Learned estimates of DFT results for possibly hypothetical materials (not first-principles results):

* La6WS12 (space group R-3), V on W's site, in the growth that favours it most: ML-r²SCAN with HSE06 band edges (remark: further charges may be stable) energy of defect formation with the Fermi level at the gap centre 0.77 eV
* Ca4 Mg1 N6 Si2 (space group #70), point defect H_{i}, in the growth that favours it most: ML-r²SCAN with HSE06 band edges (remark: further charges may be stable) energy of defect formation with the Fermi level at the gap centre 1.11 eV
* Ga2AlSb3 (space group I-4m2), Mg on Ga's site, in the growth that favours it most: ML-r²SCAN+rVV10 with HSE06 band edges (remark: further charges may be stable) energy of defect formation with the Fermi level at the gap centre 0.26 eV
* Al3 Ba3 O14 Sb1 Si2 (space group #150), point defect Al_{i}: an ML model of the study of a defect (r²SCAN, against HSE06's band edges) (remark: further charges may be stable) defect formation energy at mid-gap under the most favorable growth conditions 4.26 eV